Crystal  Symmetry  Case  Method  Remark  Result
Sr₄Nb₄Tl₆TeO₁₆  Cmm2, no. 35  -  ML-r²SCAN+rVV10  -  G 24.1 GPa
amorphous Si57Ta43 oxynitride with 11% N  -  -  an ML model of a learned potential  -  ρ_mass 4.41 g/cc
amorphous Si85B11Nb4 oxynitride with 67% N  -  -  ML-r²SCAN with HSE06's shift  a learned potential made the glass; this method failed a lab check  estimated Tauc optical gap 3.72 eV
LiCuSb  P63mc  -  ML-r2SCAN meta-GGA  -  bulk elastic modulus 60 GPa
Ti₁₁Si₅(2 1 0)  I422, no. 97  -  ML-r2SCAN meta-GGA  -  surface energy γ 2.24 J/m^2
Nb3In2C  P4132  -  ML-r2SCAN meta-GGA  -  G 97 GPa
NiTaSr₂O₆  P1, no. 1  -  ML-r²SCAN+U  -  electron band mass 1.60 m_0
Y₂ZrO₅  C2/c, no. 15  La_Y defect  ML-DD-RSH-CAM  further charges may be stable  transition level ε(0/+1) measured from the VBM 1.50 eV
Be₂Ge₃Al₂Se  P4̄m2, no. 115  neutral V_Ge defect, Ge-rich chemical potentials  ML-r²SCAN+rVV10  -  formation enthalpy 2.47 eV
NaAlO2  R-3m  neutral O vacancy, O-rich  ML-HSE06 hybrid DFT  -  formation enthalpy 7.15 eV
amorphous Si₀.₉₂Ba₀.₀₈O₀.₄₄₃N₀.₉₈₅  -  -  ML-r²SCAN with HSE06's shift  a learned potential made the glass; this method failed a lab check  estimated Tauc optical gap 4.69 eV
Mg₃Ni₁₂C₂Se  C2/m, no. 12  C_Se + Se_C antisite pair, charge: 0  ML-r2SCAN meta-GGA  -  E_f (close antisite pair) 1.85 eV
ordered In₀.₂₅Ga₀.₇₅P  Cm, no. 8  -  ML-GW (G₀W₀@r²SCAN)  -  estimated E_gap 2.16 eV
Ag₄Te₉Au₂  P6₃/m, no. 176  -  ML-r²SCAN+rVV10  -  plasma frequency ω_p 2.14 eV
InGaSnGe2Te  Pmma  (111) surface  ML-r²SCAN+rVV10  -  E_vac − E_F 4.41 eV
CsMgTiSe3  Cmcm  -  ML-r2SCAN meta-GGA  -  G 15.8 GPa
Cu(001) on TiO2(101) (rutile structure)  -  -  ML-r²SCAN+rVV10  this method failed a lab check  interfacial cleavage energy 1.18 J/m^2
MnFe3Ge4  R3  (2-1-13) surface  ML-r2SCAN meta-GGA  -  surface energy γ 1.06 J/m^2
Tb₄Ce₆AlN₁₃  C2/m, no. 12  -  ML-r2SCAN meta-GGA  -  bulk elastic modulus 162 GPa
HfTaBiSb11  Fm-3m  -  ML-r²SCAN+rVV10  -  bulk elastic modulus 71 GPa
RbF (100)/Ga₂AsP (001) [zincblende (100)] stack, coincidence cell 4  -  -  ML-r²SCAN+rVV10 with HSE06 band edges  -  barrier height for holes going from RbF to Ga₂AsP -5.03 eV
amorphous Sb18Ge14Se61Te7  -  -  ML-r²SCAN with HSE06's shift  a learned potential made the glass; this method failed a lab check  estimated Tauc optical gap 1.47 eV
Mg2ZnSeS2  Cmc21  Se vacancy  ML-DD-RSH-CAM  further charges may be stable  transition level ε(-1/0) measured from the VBM 4.36 eV
Sc₂PdAl(3 3 1)  Fm3̄m, no. 225  -  ML-r2SCAN meta-GGA  -  E_vac − E_F 3.59 eV